Machine-learning estimates, not calculations

[estimated r²SCAN+rVV10] cubic V3Sn (100)/cubic V3Ge (100) interface: ideal work of separation = 4.82 J/m²
[estimated r²SCAN+rVV10] cubic Na (110)/monoclinic CuAl (001) interface: ideal work of separation = 1.45 J/m²
[estimated r²SCAN+rVV10] tetragonal W5Si3 (101)/trigonal Ta2N (11-2-1) interface: ideal work of separation = 4.6 J/m²
[estimated r²SCAN+rVV10] Fm-3m YSe(100) on Fm-3m Yb(110): ideal work of separation = 0.9 J/m²
[estimated r²SCAN+rVV10] tetragonal VNi3 (101)/orthorhombic Sr2PdO3 (001) interface (remark: this method failed a lab check: work of separation): ideal work of separation = 2.83 J/m²
[estimated r²SCAN+rVV10] Fm-3m ScB12(100) on Fm-3m Pd(111): ideal work of separation = 4.13 J/m²
[estimated r²SCAN+rVV10] cubic Ag (100)/cubic Ag3PO4 (110) interface (remark: this method failed a lab check: work of separation): ideal work of separation = 1.52 J/m²
[estimated r²SCAN+rVV10] Fddd TiSi2(010) on Fddd RuGa2(001) (remark: this method failed a lab check: work of separation): ideal work of separation = 3.17 J/m²
[estimated r²SCAN+rVV10] hexagonal ThNi2 (10-11)/orthorhombic Ir2Si (001) interface: ideal work of separation = 4.17 J/m²
[estimated r²SCAN+rVV10] tetragonal Ni3P (101)/tetragonal TaO2 (100) interface: ideal work of separation = 1.63 J/m²
[estimated r²SCAN+rVV10] P63/mmc Sr(10-11) on R-3m RbHoSe2(10-11) (remark: this method failed a lab check: work of separation): ideal work of separation = 0.9 J/m²
[estimated r²SCAN+rVV10] rhombohedral SbI3 (0001)/orthorhombic TlI (001) interface: ideal work of separation = 0.21 J/m²